Calculated results with some random noise added

{"compound": "monoclinic ZrO2", "space_group": "P21/c, no. 14", "system": "carbon–gallium complex (CO–GaZr)", "method": "approximate HSE06", "(2+/3+) thermodynamic transition level above the valence band edge [eV]": 2.95}
{"compound": "monoclinic Ga2O3", "system": "lithium–lithium complex (Li_Ga–Li_i)", "method": "approximate HSE06", "remark": "the host may rearrange around Li_Ga–Li_i(+2)", "(1+/2+) thermodynamic transition level above the valence band edge [eV]": 0.48}
{"compound": "2H-MoS2", "space_group": "P63/mmc", "system": "Mo vacancy", "method": "approximate HSE06", "(1-/0) thermodynamic transition level above the valence band edge [eV]": 0.17}
{"compound": "HfO2", "space_group": "Pca21, no. 29", "system": "zirconium–vacancy complex (ZrHf–VHf)", "method": "approximate HSE06", "remark": "Zr_Hf–v_Hf(0) has rearranged away from the named sites; the host may rearrange around Zr_Hf–v_Hf(0); the host may rearrange around Zr_Hf–v_Hf(-1); Zr_Hf–v_Hf can rearrange into a lower defect", "(1-/0) thermodynamic transition level above the valence band edge [eV]": 1.85}
{"compound": "Ge", "system": "indium–indium complex (InGe–InGe)", "method": "approximate HSE06", "(2-/1-) thermodynamic transition level above the valence band edge [eV]": 0.3}
{"compound": "GaN", "system": "zinc–fluorine complex (Zn_Ga–F_i)", "method": "approximate HSE06", "remark": "Zn_Ga–F_i can rearrange into a lower defect", "(1-/0) thermodynamic transition level above the valence band edge [eV]": 1.53}
{"compound": "zinc-blende InP", "space_group": "F-43m", "system": "O on P's site next to O on P's site", "method": "approximate HSE06", "(0/2+) thermodynamic transition level above the valence band edge [eV]": 1.25}
{"compound": "2H-WS2", "space_group": "P63/mmc, no. 194", "system": "carbon–niobium complex (CS–NbW)", "method": "approximate HSE06", "(2-/1-) thermodynamic transition level above the valence band edge [eV]": 0.47}
{"compound": "α-quartz SiO2", "space_group": "P3221", "system": "N on O's site next to interstitial Li", "method": "approximate HSE06", "remark": "the host may rearrange around N_O–Li_i(-2); some electrons of N_O–Li_i(-2) may be the host's own", "(2-/0) thermodynamic transition level above the valence band edge [eV]": 7.35}
{"compound": "h-BN", "space_group": "P63/mmc", "system": "Al on B's site next to a vacancy of B", "method": "approximate HSE06", "remark": "Al_B–v_B(-2) has rearranged away from the named sites; Al_B–v_B(-3) has rearranged away from the named sites; Al_B–v_B(-3) may not be converged", "(3-/2-) thermodynamic transition level above the valence band edge [eV]": 5.5}
{"compound": "AlN", "system": "germanium–magnesium complex (GeAl–MgAl)", "method": "approximate HSE06", "(0/1+) thermodynamic transition level above the valence band edge [eV]": 0.67}
{"compound": "alpha-Al2O3", "system": "carbon–zinc complex (CAl–ZnAl)", "method": "approximate HSE06", "remark": "C_Al–Zn_Al(-3) has rearranged away from the named sites; the host may rearrange around C_Al–Zn_Al(-3); C_Al–Zn_Al(-6) has rearranged away from the named sites; the host may rearrange around C_Al–Zn_Al(-6); C_Al–Zn_Al(-6) may not be converged", "(6-/3-) thermodynamic transition level above the valence band edge [eV]": 7.01}
{"compound": "zircon (ZrSiO4)", "system": "aluminum–vacancy complex (AlSi–VO)", "method": "approximate HSE06", "(1+/2+) thermodynamic transition level above the valence band edge [eV]": 0.78}
{"compound": "ordered Hf0.5Zr0.5O2", "space_group": "Pc, no. 7", "system": "fluorine–yttrium complex (FO–YHf), atomically ordered alloy", "method": "approximate HSE06", "(2-/0) thermodynamic transition level above the valence band edge [eV]": 5.17}
{"compound": "4H-SiC", "system": "titanium–vacancy complex (TiSi–VSi)", "method": "approximate HSE06", "remark": "Ti_Si–v_Si can rearrange into a lower defect", "(3-/2-) thermodynamic transition level above the valence band edge [eV]": 2.68}
{"compound": "diamond cubic Si", "space_group": "Fd-3m", "system": "Ge on Si's site next to interstitial Fe", "method": "approximate HSE06", "(0/1+) thermodynamic transition level above the valence band edge [eV]": 0.92}